{"compound": "MgN2", "space_group": "P43212", "method": "ML-r²SCAN, quasi-harmonic to first order", "r2SCAN-calculated average linear thermal expansivity at T = 300 K [ppm/°C]": 8}
{"compound": "PtFeMo2", "space_group": "P4/mmm", "method": "ML-r²SCAN, quasi-harmonic to first order", "r2SCAN-calculated average linear thermal expansivity at T = 300 K [ppm/°C]": 8}
{"compound": "CrSi", "space_group": "I4_1/amd", "method": "ML-r2SCAN meta-GGA", "mean linear CTE at 300 K [ppm/°C]": 10}
{"compound": "TiGeO4", "space_group": "I4_1/amd", "method": "ML-r²SCAN, quasi-harmonic to first order", "r2SCAN-calculated average linear thermal expansivity at T = 300 K [ppm/°C]": 6}
{"compound": "AuPd6CoZr10", "space_group": "Fd-3m", "method": "ML-r²SCAN, quasi-harmonic to first order", "r2SCAN-calculated average linear thermal expansivity at T = 300 K [ppm/°C]": 9}
{"compound": "defect chalcopyrite Al2ZnSe4", "method": "ML-r2SCAN meta-GGA", "mean linear CTE at 300 K [ppm/°C]": 8}
{"compound": "VP4", "space_group": "C2/c", "method": "ML-r2SCAN meta-GGA", "mean linear CTE at 300 K [ppm/°C]": 8}
{"compound": "FeO2", "space_group": "Pbcn", "method": "ML-r²SCAN, quasi-harmonic to first order", "r2SCAN-calculated average linear thermal expansivity at T = 300 K [ppm/°C]": 7}
{"compound": "Ta2Ti2VFe2Si3Pt9", "space_group": "P-6m2", "method": "ML-r²SCAN, quasi-harmonic to first order", "r2SCAN-calculated average linear thermal expansivity at T = 300 K [ppm/°C]": 8}
{"compound": "NbMn35TiY7B16", "space_group": "Cm", "method": "ML-r²SCAN, quasi-harmonic to first order", "r2SCAN-calculated average linear thermal expansivity at T = 300 K [ppm/°C]": 10}
{"compound": "AlCaC2", "space_group": "R-3m", "method": "ML-r²SCAN, quasi-harmonic to first order", "r2SCAN-calculated average linear thermal expansivity at T = 300 K [ppm/°C]": 9}
{"compound": "Pd35Ga5La8", "space_group": "P6/mmm", "method": "ML-r2SCAN meta-GGA", "mean linear CTE at 300 K [ppm/°C]": 12}
{"compound": "U8RbFr7S16", "space_group": "P-3m1", "method": "ML-r²SCAN+rVV10", "mean linear CTE at 300 K [ppm/°C]": 12}
{"compound": "Ti2ZnHf4N", "space_group": "Fd-3m", "method": "ML-r²SCAN, quasi-harmonic to first order", "r2SCAN-calculated average linear thermal expansivity at T = 300 K [ppm/°C]": 7}
{"compound": "BiPtRa", "space_group": "P-6m2", "method": "ML-r²SCAN, quasi-harmonic to first order", "r2SCAN-calculated average linear thermal expansivity at T = 300 K [ppm/°C]": 15}
{"compound": "BaAs2O6", "space_group": "Pnma", "method": "ML-r2SCAN meta-GGA", "mean linear CTE at 300 K [ppm/°C]": 10}
{"compound": "P", "space_group": "P4/n", "method": "ML-r2SCAN meta-GGA", "mean linear CTE at 300 K [ppm/°C]": 17}
{"compound": "Y4Ni3", "space_group": "C2/m", "method": "ML-r2SCAN meta-GGA", "mean linear CTE at 300 K [ppm/°C]": 12}
{"compound": "ZnBe3Si4N8", "space_group": "P2_1", "method": "ML-r²SCAN, quasi-harmonic to first order", "r2SCAN-calculated average linear thermal expansivity at T = 300 K [ppm/°C]": 4}
{"compound": "TaTi3O4", "space_group": "Pm-3m", "method": "ML-r2SCAN meta-GGA", "mean linear CTE at 300 K [ppm/°C]": 7}
{"compound": "Ti3Sr4O10", "space_group": "C2/m", "method": "ML-r2SCAN meta-GGA", "mean linear CTE at 300 K [ppm/°C]": 12}
{"compound": "V4SiC2", "space_group": "Cmcm", "method": "ML-r²SCAN, quasi-harmonic to first order", "r2SCAN-calculated average linear thermal expansivity at T = 300 K [ppm/°C]": 7}
{"compound": "Y2BaGeO5", "space_group": "P4/mbm", "method": "ML-r2SCAN meta-GGA", "mean linear CTE at 300 K [ppm/°C]": 12}
{"compound": "BaGa2SiS6", "space_group": "P1", "method": "ML-r²SCAN, quasi-harmonic to first order", "r2SCAN-calculated average linear thermal expansivity at T = 300 K [ppm/°C]": 13}